Formula & Symmetry & Functional & Remark & Result \\
\hline
K$_{4}$FeTe$_{3}$ & Cc & ML-r2SCAN & - & conduction-band effective mass 12.0 m0 \\
Zr$_{2}$CoAs(10$\bar{1}$) & P2$_{1}$/m & ML-r2SCAN & - & meta-GGA (r2SCAN) adsorption energy for *F -2.44 eV \\
cubic RbBr (100) deposited on cubic GeTe (100) & - & ML-r²SCAN+rVV10 with HSE06 band edges & - & ΔE$_{v}$ (RbBr relative to GeTe) -2.72 eV \\
CsZnCrIn$_{6}$S$_{12}$ & Imma & ML-r2SCAN & - & K$_{0}$ 62 GPa \\
ScAu/GaN (0001) interface & - & ML-r²SCAN with HSE06 band edges & this method failed a lab check & n-type SBH 0.97 eV \\
pyrite CoS$_{2}$ (100)/tetragonal AlGaAs$_{2}$ (100) [zincblende (110)] interface, fit 2 & - & ML-r²SCAN+rVV10 & this method failed a lab check & work of separation per unit area 0.72 J/m^2 \\
monolayer GaSe on NiSi2(110) & - & ML-r²SCAN+rVV10 with HSE06 band edges & this method failed a lab check & n-type SBH 1.31 eV \\
amorphous As76Sn11Zn9Ti4 oxide & - & ML-r²SCAN+rVV10 & a learned potential made the glass & E-modulus 52.8 GPa \\
HCa$_{2}$Mg$_{2}$AlN$_{4}$ & P4$_{2}$cm & ML-r2SCAN & - & clamped-ion permittivity ε$_{∞}$ computed with the r2SCAN functional 4.82 \\
LaNiPtGe & R3m & ML-r2SCAN & - & plasma frequency 4.61 eV \\
FrCoO$_{2}$ & P6$_{3}$/mmc & ML-r²SCANh & - & E$_{f}$ -1.23 eV atom⁻¹ \\
C$_{8}$H$_{14}$O$_{12}$Be & P$\bar{1}$ & ML-r²SCAN+rVV10 & - & effective mass of holes 8.5 m0 \\